the calcium platinum oxide Ca₂PtO₄ [P2₁/c, No. 14] was studied in ML-r²SCAN, where its static ε_r equals 14.5. Within ML-r2SCAN and HSE06, PrSr₂SO₆ [C2/m, No. 12] is found to have a static ε_r of 19.6. Within ML-r2SCAN+U and HSE06, MnTaReO6 [P42nm] is found to have a static ε_r of 33.2. Within ML-r²SCAN, Si₅B₂₄ [P1, No. 1] is found to have a static ε_r of 10.9. Within ML-r2SCAN and r2SCAN+rVV10, CaAs₂Se₄ [Pc, No. 7] is found to have a static ε_r of 16.4. Within ML-r2SCAN+U and PBEsol+U, Ni₂S₃O₈ [R3, No. 146] is found to have a static ε_r of 6.6. Within ML-r²SCAN, Cu₂PaTlO₂Se₂ [P4mm, No. 99] is found to have a static ε_r of 28.9. Within ML-r2SCAN+U and HSE06, the potassium iron molybdenum fluoride K₄Fe₃MoF₁₆ [C2/m, No. 12] is found to have a static ε_r of 8.0. the calcium zinc oxide CaZn₂O₄ [I4₁/amd, No. 141] was studied in ML-r2SCAN+U and HSE06, where its static ε_r equals 10.4. Within ML-r2SCAN and r2SCAN+rVV10, the sodium gold selenide Na₃AuSe₂ [R3̄c, No. 167] is found to have a static ε_r of 7.4. Within ML-r²SCAN, LiSiBSe₄ [I4̄, No. 82] is found to have a static ε_r of 8.0. the indium iridium oxide In₂IrO₆ [Pnnm, No. 58] was studied in ML-r2SCAN and HSE06, where its static ε_r equals 18.1. Within ML-r2SCAN and HSE06, ThGa₂SiHg₃S₁₀ [Pm, No. 6] is found to have a static ε_r of 14.7. Within ML-r2SCAN+U and HSE06, BaHf2(PO4)2 [P1] is found to have a static ε_r of 12.4. the plutonium bromide PuBr₃ [P6₃/m, No. 176] was studied in ML-r2SCAN and HSE06, where its static ε_r equals 10.0. the barium beryllium cadmium arsenide Ba₂BeCd₃As₄ [Immm, No. 71] was studied in ML-r²SCAN, where its static ε_r equals 26.4.